Estimates from a network trained on simulations for materials that may not exist (not calculations):

[ML-r²SCAN+rVV10] CdSe(10-10) (P6_3mc) on BaZnOS(011) (Cmcm) (remark: this method failed a lab check): work of separation = 0.7 J/m²
[ML-r²SCAN+rVV10] Nb3B2(100) (P4/mbm) on SrMg2N2(10-11) (P-3m1) (remark: this method failed a lab check): work of separation = 2.0 J/m²
[ML-r²SCAN+rVV10] MgO(100) (Fm-3m) on CdCN2(01-12) (R-3m) (remark: this method failed a lab check): work of separation = 0.7 J/m²
[ML-r²SCAN+rVV10] ZrB12(110) (Fm-3m) on ZnGa2S4(100) (I-4) (remark: this method failed a lab check): work of separation = 1.4 J/m²
[ML-r²SCAN+rVV10] VB(010) (Cmcm) on KPrO2(0001) (R-3m) (remark: this method failed a lab check): work of separation = 0.3 J/m²
[ML-r²SCAN+rVV10] Pm-3m ZrRu(111) on I4/mcm BaTe2(101) (remark: this method failed a lab check): work of separation = 2.7 J/m²
[ML-r²SCAN+rVV10] NbSb2(20-1) (C2/m) on HgCdTe2(001) (P-4m2) [zincblende (100)] (remark: this method failed a lab check): work of separation = 0.5 J/m²
[ML-r²SCAN+rVV10] ScB2(10-11) (P6/mmm) on Ta2Ni(110) (I4/mcm) (remark: this method failed a lab check): work of separation = 4.4 J/m²
[ML-r²SCAN+rVV10] CaZrO3(001) (Pnma) on MgTe2(110) (Pa-3) (remark: this method failed a lab check): work of separation = 1.0 J/m²
[ML-r²SCAN+rVV10] GaSb(110) (F-43m) on NbAs(101) (I4_1md), coincidence cell 3 (remark: this method failed a lab check): work of separation = 1.6 J/m²
[ML-r²SCAN+rVV10] Co2FeGa(110) (Fm-3m) on LaSb(100) (Fm-3m) (remark: this method failed a lab check): work of separation = 1.9 J/m²
[ML-r²SCAN+rVV10] Pd2Si(11-21) (P-62m) on V(110) (Im-3m), coincidence cell 2 (remark: this method failed a lab check): work of separation = 4.3 J/m²
[ML-r²SCAN+rVV10] KCl(100) (Fm-3m) on YP(100) (Fm-3m) (remark: this method failed a lab check): work of separation = 0.4 J/m²
[ML-r²SCAN+rVV10] Fe(110) (Im-3m) on HfO2(210) (Pca2_1) (remark: this method failed a lab check): work of separation = 1.8 J/m²
[ML-r²SCAN+rVV10] TiS2(0001) (P-3m1) on RbLaO2(10-14) (R-3m) (remark: this method failed a lab check): work of separation = 0.5 J/m²
[ML-r²SCAN+rVV10] R-3m LiPb(01-12) on Fd-3m Ge(110) (remark: this method failed a lab check): work of separation = 1.3 J/m²
[ML-r²SCAN+rVV10] Ba2ZnSb2(110) (Ibam) on Ge(110) (Fd-3m), coincidence cell 2 (remark: this method failed a lab check): work of separation = 0.9 J/m²
[ML-r²SCAN+rVV10] LaSeF(10-10) (P6_3/mmc) on Ba3TiS5(001) (I4/mcm) (remark: this method failed a lab check): work of separation = 0.8 J/m²
[ML-r²SCAN+rVV10] BaNbO3(100) (Pm-3m) on ZnSb2O6(100) (P4_2/mnm) (remark: this method failed a lab check): work of separation = 2.8 J/m²
[ML-r²SCAN+rVV10] I41/amd Sn(100) on I41/a NbO2(100) (remark: this method failed a lab check): work of separation = 0.7 J/m²
[ML-r²SCAN+rVV10] Mo5Ge3(110) (I4/mcm) on Ta3N5(001) (Cmcm), coincidence cell 2 (remark: this method failed a lab check): work of separation = 2.8 J/m²
[ML-r²SCAN+rVV10] R-3m BaGeF6(11-20) on P21212 As2SeO6(001) (remark: this method failed a lab check): work of separation = 0.3 J/m²
[ML-r²SCAN+rVV10] Ti2O3(0001) (R-3c) on MoO2(100) (P4_2/mnm) (remark: this method failed a lab check): work of separation = 2.4 J/m²
[ML-r²SCAN+rVV10] LaZn(100) (Pm-3m) on CaCrO4(110) (I4_1/amd) (remark: this method failed a lab check): work of separation = 3.0 J/m²